Rough figures, taken from calculations and perturbed at random.

The approximate PBE0 result for the (-1/0) acceptor level above the valence band of F on O's site next to Ge on Y's site in cubic Y2O3 (Ia-3) is 5.38 eV.
For the pair binding energy (> 0 is attractive) for Fermi level at the valence band maximum of an oxygen monovacancy adjacent to an oxygen monovacancy (VO–VO) in B4 OZn (remark: v_O–v_O(+4) may not be converged), approximate HSE06 yields -1.55 eV.
Entry for a titanium substitutional on hafnium adjacent to a phosphorus substitutional on silicon (TiHf–PSi) in HfO4Si (I41/amd) (remark: P_Si–Ti_Hf(-5) may not be converged): approximate HSE06 metastable (-5/-4) transition level below the conduction band = 0.32 eV.
The segregation energy from bulk In0.5Ga0.5P obtained with approximate HSE06 for the Cd-on-Ga or Cd-on-In substitutional defect at the interface of In0.5Ga0.5P on (001) GaAs (1.56×10¹⁴/cm²) is about -0.19 eV.
For reference, the approximate r2SCAN 3D migration barrier for vacancy-assisted diffusion of substitutional indium on niobium sites in bcc Nb is about 0.68 eV.
Approximate PBE0 | an indium substitutional on hafnium adjacent to an aluminum substitutional on hafnium (InHf–AlHf) in monoclinic HfO2 | pair binding energy (> 0 is attractive) for Al(Hf) (q = -1) + In(Hf) (q = -1) → (Al(Hf)–In(Hf)) (q = -2) | 0.0 eV
With exchange and correlation described by approximate r2SCAN (VASP, relaxed), the segregation energy with respect to a bulk site for As for Si in plane 2 (site 1, with 3 Ge and 1 Si as neighbours) at a contact of amorphous Ti0.50(Si,Ge)0.50 on Si0.5Ge0.5, wide sample 1 is about -1.20 eV.
The entry for B(11-20) (R-3m) on In2O3(110) (Ia-3) records the approximate r2SCAN+rVV10 work of interfacial separation as 3.08 J/m².
The relative energy of the most stable configuration found at 4.47 Å separation (q = -1, closest pair set to zero) for a titanium substitutional on zirconium adjacent to a nitrogen substitutional on oxygen (TiZr–NO) in monoclinic O2Zr (P21/c), according to approximate r2SCAN, is about 0.3 eV.
The approximate r2SCAN+rVV10 with HSE06 band edges value of the CBO (WS2 − ZnPS3) for 1L-WS2/1L-ZnPS3 is about -0.66 eV.
The work of interfacial separation obtained with approximate r2SCAN+rVV10 for P63/mmc Nb4AlC3(0001) on P63/mmc Cd(0001) is 2.8 J/m².
Here the (-2/0) transition level above the valence band for a silicon substitutional on lanthanum adjacent to a silicon substitutional on lanthanum (SiLa–SiLa) in hexagonal La2O3 (remark: the host may rearrange around Si_La–Si_La(-2)) is given by approximate HSE06 as about 4.4 eV.
Applied to P_N at the Al0.25Ga0.75N/GaN(0001) interface (2.85×10¹⁴/cm²), approximate HSE06 gives the energy to move the impurity from the main interface site to the N site in the fourth atomic layer of GaN as 0.0 eV.
Going by approximate HSE06, the energy barrier for migration within the (0 0 1) plane for Mg(i) migration in ordered zincblende In0.5Ga0.5As (q=+2) should be about 0.68 eV.
